Neural-network predictions for known or invented materials:

| Compound | Space group | Functional | Total DOS at the Fermi energy [per eV per atom] |
|---|---|---|---|
| YIrO2 | Amm2 | ML-r2SCAN | 0.156 |